formula & space group & case & theory & remark & result \\
\hline
Ca$_6$N$_3$H$_2$Br & P$\bar{3}$m1, No. 164 & - & ML-r2SCAN + SOC & - & r2SCAN gap with the coupling 2.50 eV \\
O (oxygen) & Pnnm, No. 58 & - & ML-r2SCAN & - & hole Frohlich coupling 4.6 \\
Dy$_7$Fe$_8$As$_7$Au$_7$C & I$\bar{4}$m2, No. 119 & - & ML-r2SCAN & 4f moments left out & mean field temperature 973 K \\
KErP$_4$O$_{12}$ & P2$_1$, No. 4 & at 300 K & ML-r2SCAN & - & frequency below which heat is carried (90%) 375 cm-1 \\